Estimates for ideal, clean interfaces

ML-r2SCAN+rVV10 predicts that P63/mmc C(0001) on R-3c CaCO3(0001) (remark: this method failed a lab check: work of separation) has a separation work of 0.3 J/m^2.
ML-r2SCAN+rVV10 predicts that a hexagonal BaAgP(10-12)/rhombohedral germanium telluride (11-20) junction has a separation work of 1.1 J/m^2.
ML-r2SCAN+rVV10 gives P-3m1 Pr2O3(0001) on Cmc21 Ag2GeS3(010) a separation work of 1 J/m^2.
ML-r2SCAN+rVV10 gives a L12 ThRh3(111)/monoclinic zinc tungstate (110) junction (remark: this method failed a lab check: work of separation) a separation work of 1.9 J/m^2.
ML-r2SCAN+rVV10 gives lanthanum(111)/divanadium carbide (110) (remark: this method has passed no lab check, and failed one on pairs that react) an ideal work of separation (W_sep) of 3 J/m^2.
ML-r2SCAN+rVV10 gives a phase III potassium nitrate (11-20)/tetragonal copper gallium diselenide (101) junction a separation work of 0.4 J/m^2.
ML-r2SCAN+rVV10 gives an antiperovskite Ti3InN(100)/monoclinic titanium monoxide (20-1) junction a separation work of 4.2 J/m^2.
ML-r2SCAN+rVV10 predicts that Fm-3m Ag(100) on Fm-3m Rh(110) has a separation work of 3 J/m^2.
ML-r2SCAN+rVV10 predicts that cerium(111)/SrO-terminated strontium titanate (001) (remark: this method failed a lab check: a work of adhesion's change between two substrates) has an ideal work of separation (W_sep) of 1.6 J/m^2.
ML-r2SCAN+rVV10 predicts that a tetragonal indium bismuthide (001)/tetragonal titanium trialuminide (101) junction has a separation work of 1.4 J/m^2.
ML-r2SCAN+rVV10 gives a cubic barium oxide (100)/zinc-blende beryllium telluride (110) junction a separation work of 0.3 J/m^2.
ML-r2SCAN+rVV10 gives I4/mcm Ir3Si(110) on P-3m1 BaMg2As2(0001) (remark: this method failed a lab check: work of separation) a separation work of 2.8 J/m^2.
ML-r2SCAN+rVV10 predicts that a rhombohedral strontium nitride iodide (10-14)/cubic sodium bromide (110) junction has a separation work of 0.5 J/m^2.
ML-r2SCAN+rVV10 predicts that Cmcm ZrSi(111) on Cmcm ZrSi2(010) has a separation work of 3 J/m^2.
ML-r2SCAN+rVV10 predicts that a hexagonal aluminum diboride (10-11)/cubic TbHg(110) junction has a separation work of 2.4 J/m^2.
ML-r2SCAN+rVV10 gives a cubic Pd13Te3(111)/cubic TiW(111) [bcc (111)] junction a separation work of 5.6 J/m^2.
ML-r2SCAN+rVV10 predicts that Pm-3n W(111) on Fm-3m Cs2PtCl6(111) (remark: this method failed a lab check: work of separation) has a separation work of 1.7 J/m^2.
ML-r2SCAN+rVV10 gives an orthorhombic Ca3AsN(100)/tetragonal zinc fluoride (110) junction a separation work of 1.3 J/m^2.
ML-r2SCAN+rVV10 gives a tetragonal molybdenum disilicide (001)/monoclinic tantalum ditelluride (20-1) junction a separation work of 0.9 J/m^2.
ML-r2SCAN+rVV10 gives an orthorhombic tin monosulfide (100)/cubic carbon(110) junction a separation work of 1.2 J/m^2.
ML-r2SCAN+rVV10 gives a tetragonal Ba2Nb5O9(001)/rhombohedral nickel subsulfide (10-11) junction a separation work of 1.7 J/m^2.
ML-r2SCAN+rVV10 gives a hexagonal vanadium diboride (10-11)/tetragonal molybdenum disilicide (110) junction a separation work of 3.4 J/m^2.
ML-r2SCAN+rVV10 gives a cubic lanthanum monosulfide (100)/tetragonal V3B2(100) junction a separation work of 2.4 J/m^2.
ML-r2SCAN+rVV10 gives a hexagonal magnesium telluride (10-10)/hexagonal InGaO3(0001) junction a separation work of 0.7 J/m^2.
ML-r2SCAN+rVV10 predicts that Pm-3m TmAu(111) on I4/mmm In(110) has a separation work of 2.1 J/m^2.
ML-r2SCAN+rVV10 gives a rhombohedral Ba2NF(01-12)/tetragonal thallium monoselenide (100) junction a separation work of 0.6 J/m^2.
ML-r2SCAN+rVV10 gives a fcc silver(110)/cubic rubidium iodide (100) junction (remark: this method failed a lab check: work of separation) a separation work of 0.4 J/m^2.
ML-r2SCAN+rVV10 gives a cubic cadmium fluoride (111)/hexagonal lithium phosphide (0001) junction a separation work of 0.8 J/m^2.
ML-r2SCAN+rVV10 predicts that a hexagonal manganese telluride (0001)/orthorhombic LaOS(110) junction has a separation work of 0.6 J/m^2.
ML-r2SCAN+rVV10 gives an orthorhombic scandium monogermanide (001)/half-Heusler TmNiSb(110) junction (remark: this method failed a lab check: work of separation) a separation work of 2 J/m^2.
ML-r2SCAN+rVV10 predicts that a cubic hafnium oxide (111)/β-Ba2TiO4(010) junction has a separation work of 1 J/m^2.
ML-r2SCAN+rVV10 gives Cmcm Y3Ge4(001) on P63/m Si3N4(10-10) (remark: this method failed a lab check: work of separation) a separation work of 2.3 J/m^2.